Estimates for ideal, clean interfaces

Crystal  Method  Work of separation per unit area [J/m^2]
SiC2N4(100) [Pn-3m]/CaS(100) [Fm-3m] interface  ML-predicted r2SCAN+rVV10  0.8